{"compound": "ordered Mg0.5Cd0.5Te0.75Se0.25", "space_group": "No. 5", "system": "indium dopant on a cadmium site (In_Cd)", "method": "ML-DD-RSH-CAM", "remark": "further charges may be stable", "(0/+1) level relative to the valence band maximum [eV]": 2.53}
{"compound": "AgLaCaSe3", "space_group": "No. 62", "system": "temp. 300 K", "method": "ML-r2SCAN+rVV10", "lattice thermal conductivity without isotope scattering [W/(m K)]": 1.14}
{"compound": "PtSiSb2", "space_group": "No. 31", "method": "ML-r2SCAN", "electrical resistivity at 300 K [micro-ohm cm]": 31.0}
{"compound": "Ir(001) coating on corundum-type In2O3(11−20)", "method": "ML-r2SCAN+rVV10 with HSE06 band edges", "Ec − EF at the interface [eV]": -0.24}
{"compound": "CaSb2F12", "space_group": "No. 2", "method": "ML-r2SCAN+rVV10", "hole eff. mass [m_0]": 28.7}
{"compound": "ZnLi6GeSi2O2Se8", "space_group": "No. 4", "method": "ML-HSE06", "predicted band gap Eg [eV]": 3.22}
{"compound": "junction between AlP and Ga0.9375Al0.0625P, (001) orientation, at the in-plane lattice constant of GaAs0.125P0.875", "method": "ML-HSE06 with spin–orbit coupling", "remark": "this method failed a lab check", "CBO (Al0.0625Ga0.9375P relative to AlP) [eV]": 0.54}
{"compound": "W alloyed with La (T = 550 K)", "method": "ML-r2SCAN", "GB segregation free energy [eV]": -2.70}